# Output of a DFT surrogate for known or invented materials (not simulated directly)

Within ML-r2SCAN, MgGeAsP (I4/m) is found to have a predicted electronic band gap of 1.33 eV. Within ML-r2SCAN+U, Ti4Ru2O11 (P-1) is found to have a predicted electronic band gap of 0.34 eV.